Approximate values from a learned model for known or invented materials.

ML-r²SCAN with HSE06 band edges run on ScCo/ZnTe (110) (remark: this method failed a lab check) finished: n-type Schottky barrier = 0.74 eV
ML-r²SCAN with HSE06 band edges run on Ta₂Si/diamond (100) (remark: this method failed a lab check) finished: n-type Schottky barrier = 4.01 eV
ML-r²SCAN with HSE06 band edges run on ErSi on Ge(110) (remark: this method failed a lab check; 4f levels left out) finished: n-type Schottky barrier = 0.53 eV
ML-r²SCAN with HSE06 band edges run on TiC on InAs(001) (remark: this method failed a lab check) finished: n-type Schottky barrier = -0.53 eV
ML-r²SCAN with HSE06 band edges run on MoB/H-terminated diamond (111) (remark: this method failed a lab check) finished: n-type Schottky barrier = 4.77 eV
ML-r²SCAN with HSE06 band edges run on Ni2Si on AlGaN2(0001) (remark: this method failed a lab check) finished: n-type Schottky barrier = 1.95 eV
ML-r²SCAN with HSE06 band edges run on Zr5Pb3 on BeTe(001) (remark: this method failed a lab check) finished: n-type Schottky barrier = 1.45 eV
ML-r²SCAN with HSE06 band edges run on Pt2Ge on AlN(10-10) (remark: this method failed a lab check) finished: n-type Schottky barrier = 2.89 eV
ML-r²SCAN with HSE06 band edges run on PdAs2 on InAlAs2(001) (remark: this method failed a lab check) finished: n-type Schottky barrier = 0.80 eV
ML-r²SCAN with HSE06 band edges run on RhIn/β-Ga₂O₃ (100) (remark: this method failed a lab check) finished: n-type Schottky barrier = 0.46 eV
ML-r²SCAN with HSE06 band edges run on Pd₅B₂/InGaAs₂ (001) (remark: this method failed a lab check) finished: n-type Schottky barrier = 0.04 eV
ML-r²SCAN with HSE06 band edges run on Pd₂B/Si (100), with interfacial Sr (remark: this method failed a lab check) finished: n-type Schottky barrier = 0.42 eV